Estimates from a network trained on simulations for materials that may not exist (not first-principles results)

ML-r²SCAN run on ScNiSi3 (space group Cmmm) finished: volume-specific absorption cross-section σ_abs/V of a small sphere in H₂O (700–1350 nm) = 5.24 μm²/μm³
ML-r²SCAN+U shifted to the HSE06 gap run on Co2HfSnO6 (space group P1) finished: RI (long-wavelength limit) = 2.03